Approximate values: calculated results with some random noise added.

As for hafnium silicate (101) (zircon type) with a platinum(001) overlayer (remark: this method failed a lab check: a work of adhesion's change between two substrates), the work of separation W_sep with approximate r2SCAN+rVV10 comes out at 2.0 J m⁻².
In the case of a cobalt(0001) contact to tungsten disulfide monolayer, the ideal work of separation (unrelaxed) from approximate r2SCAN+rVV10 is 1.34 J m⁻².
Method: approximate r2SCAN (Ansatz, unrelaxed); property: change in electron Schottky barrier height; structure: Se substituting for Si in plane 3 (site 2, 4 Si neighbors) at the a-Ti₀.₅₀Si₀.₅₀/Si interface, sample 1; value: -0.35 eV.
Entry for Al0.9375Ga0.0625As0.5625P0.4375/GaAs on GaAs(110): approximate HSE06 + SOC conduction-band offset (second layer minus the first layer) = about -0.15 eV.
The E_seg relative to the bulk obtained with approximate r2SCAN (VASP, relaxed) for P for Si in plane 4 (site 1, with 4 Si as neighbours) at a contact of amorphous Ti0.50Si0.50 on Si, sample 7 is -0.06 eV.
As for the zirconium triselenide/hafnium disulfide vdW heterojunction (remark: this method failed a lab check: barrier for holes), the valence-band offset (bottom layer minus the top layer) with approximate r2SCAN+rVV10 with HSE06 band edges comes out at about -0.59 eV.
This section concerns the Mg₀.₆₂₅Hg₀.₃₇₅Te/Mg₀.₄₃₇₅Cd₀.₅₆₂₅Te heterojunction, pseudomorphic on CdTe(001), whose valence-band offset (first layer minus the second layer) in approximate HSE06 + SOC is about 0.1 eV.
